According to ML-r2SCAN with HSE06 band edges, the B_S defect in P2S6Zr (P42/m, No. 84) (under the most favorable growth conditions for the defect) (remark: further charges may be stable) has a formation energy with Fermi level in mid gap of 2.74 eV.
According to ML-r2SCAN, CuKS4Y2 (Cmcm, No. 63) has an estimated band gap of 1.19 eV.
At the ML-r2SCAN level, AgC2LaO6 (C2/c, No. 15) shows an electronic permittivity by r2SCAN of 3.13.
At the ML-r2SCAN, quasi-harmonic to first order level, LiN3Ti2 (Cmcm, No. 63) shows a mean linear thermal expansion at 300 K by r2SCAN of 8.6 10⁻⁶/K.
According to an ML model of the study of adsorption in HSE06+D4 (starting from r2SCAN's structures), the (001) face of Rh2YZn10 (Fmmm, No. 69) has an adsorption energy of H by HSE06+D4 of -0.55 eV.
According to ML-r2SCAN, amorphous CoFeNbB alloy (atomic ratio Co:Fe:Nb:B = 56:16:8:20) (remark: a learned potential made the glass) has a formation energy of -0.01 eV/atom.
At the ML-r2SCAN+rVV10 level, a film of NiAl(110) on BN(0001) (layered boron nitride type) (remark: this method failed a lab check) shows a work of separation of 0.33 J/m².
At the ML-r2SCAN+rVV10 level, ClO5V (P1, No. 1) shows a bulk modulus of 29.4 GPa.
According to ML-r2SCAN with HSE06 band edges, O vacancy in LaSm3Al3CuO12 (C2/c) (remark: further charges may be stable; 4f levels left out) has a transition level above valence band (+1/0) of 1.70 eV.
At the ML-r2SCAN+rVV10 level, the (11-2) surface of Ti2OSe2 (P21/m) shows a work function of 4.53 eV.
At the ML-r2SCAN with hybrid band edges level, 1L-MoSe2 covered by Ge0.9Ta0.1O2.05 (remark: a learned potential made the glass; this method failed a lab check) shows an electron barrier of 0.44 eV.
According to ML-r2SCAN+rVV10, the Ir(111)–1L-GaS interface has a unrelaxed work of separation of 0.90 J/m².
According to ML-r2SCAN+rVV10, a-Ge–Si–O–N (32.7 at.% Ge, 5.8 at.% Si, 30.8 at.% O and 30.8 at.% N) (remark: a learned potential made the glass) has a Young's modulus of 107 GPa.
According to ML-r2SCAN+rVV10 with HSE06 band edges, the O_Mo defect in molybdenum dioxide (MoO2) (P-6m2, No. 187) (under the most favorable growth conditions for the defect) (remark: further charges may be stable) has a formation energy with Fermi level in mid gap of 5.01 eV.
According to ML-r2SCAN, NbPt2 on top of AlP(110) has an interface energy of 0.90 J/m².
At the ML-r2SCAN+rVV10 level, Cu3TaTe4(100) [P-43m] covered by Bi2O2Se(103) [I4/mmm] (remark: this method failed a lab check) shows a work of separation of 0.71 J/m².